In place of calculations or measurements, all entries below give a machine-learned model's estimate of what the named method would yield. Some random noise has been added.

The ML-predicted hybrid DFT (HSE06) result for the pair binding strength (energy by which the neutral pair lies below its separate neutral constituents) of the first-neighbour pair formed by an added Sc atom on top of the layer and a single Hf adatom in 1L tungsten diselenide is about 2.52 eV.
The relaxed work of separation (cost per unit area of detaching the film, with the impurity on the more favourable face) obtained with ML-predicted r2SCAN+rVV10 for an overlayer of lead(111) on aluminum phosphate (10-12) (berlinite type) with Cl at 1/2 monolayer coverage at the buried interface (remark: this method failed a lab check: a work of adhesion's change between two substrates) is 0.4 J m⁻².
In the case of iron(110)/dinickel silicide (210) (Co2Si type) with an amount of Zr equivalent to 0.18 ML between film and substrate (remark: this method has passed no lab check, and failed one on pairs that react), the work of separation (relaxed, with the impurity staying on whichever surface gives the lower energy) from ML-predicted r2SCAN+rVV10 is 3.6 J m⁻².
For interstitial Sc next to interstitial Zn in zinc-blende SiGe (F-43m, an ordered alloy), the pair binding energy (neutral defects, > 0 is attractive) expected from ML-predicted hybrid DFT (HSE06) is 0.98 eV.
The predicted relaxed work of separation for the rhenium(0001)/zinc oxide (10-10) (wurtzite type) stack with 13.9 atoms of O per square nanometre between the layers (remark: not checked against measurements), using ML-predicted DFT (r2SCAN), is 0.4 J m⁻².
The ML-predicted DFT (r2SCAN) functional places the work of separation (relaxed separated slabs minus the joined interface, per unit area, with the impurity on its preferred side) for the sodium(110)/osmium diboride (110) (ruthenium diboride type) interface after the addition of 9.0 atoms of N per square nanometre (remark: not checked against measurements) at 2.1 J m⁻².
In the ML-predicted hybrid DFT (HSE06) description of C on Si's site next to Sb on Si's site in diamond cubic Si (Fd-3m), the binding energy (positive if they attract) (between neutral defects) is 0.18 eV.
The short answer is that the ML-predicted hybrid DFT (HSE06) binding energy of the complex (neutral defects, energy cost of separating the pair) for a pair made of substitutional chlorine and substitutional aluminum (Cl_Si–Al_Si) in Si is 1.9 eV.
We consider tungsten(110) deposited over 0.44 ML of Ti on scandium oxide (110) (bixbyite type) (remark: this method failed a lab check: a work of adhesion's change between two substrates), for which the ML-predicted r2SCAN+rVV10 relaxed separation work is about 2.9 J m⁻².
We report the ML-predicted hybrid DFT (HSE06) binding energy (positive if they attract) (between neutral defects) for the complex formed by a palladium-for-cadmium substitution and an interstitial zinc atom in zinc-blende CdTe as 1.9 eV.
If you need the solute segregation energy (energy with the dopant at its preferred interface site less that with it in the semiconductor) for an interstitial Zn atom at an interface site in the TiCr2 (relaxed from COD 1525361)/silicon(111) stack (remark: an idealized interface), ML-predicted DFT (r2SCAN) gives -1.8 eV.
In this work, the E_bind (neutral pair from neutral constituents, positive = bound) for a pair made of a substitutional O impurity at the P site and a substitutional F impurity at the P site in GaP at the ML-predicted hybrid DFT (HSE06) level is about 0.65 eV.
Evaluating the segregation energy per dopant atom for a substitutional Al atom in the interfacial region of In0.9P0.1O1.6/silicon(100) (remark: an idealized interface; a learned potential made the glass) with ML-predicted DFT (r2SCAN) gives -0.7 eV.
At the ML-predicted hybrid DFT (HSE06) level, the binding energy (positive if they attract) (between neutral defects) for an Ag–Ru defect pair (Ag_{i}–Ru_{i}) in gallium nitride GaN is about 1.7 eV.
According to ML-predicted DFT (r2SCAN), the relaxed work of adhesion for nickel(001) bonded to SrO-ended strontium titanate (001) (cubic perovskite type) with Ti at a dose of 2.6e14 cm^-2 in between (remark: not checked against measurements) equals 1.2 J m⁻².
For the E_b (energy cost of separating the pair) for neutral pair from neutral constituents of Cu replacing Si complexed with a Pt interstitial defect (Cu_Si–Ptᵢ) in zinc-blende Si₀.₅Ge₀.₅ (ordered alloy phase), ML-predicted hybrid DFT (HSE06) yields 1.3 eV.
At the ML-predicted hybrid DFT (HSE06) level, the binding energy (positive if they attract) (between neutral defects) for the titanium–fluorine complex (Ti(i)–F(O)) in rock salt magnesium oxide is about 0.5 eV.
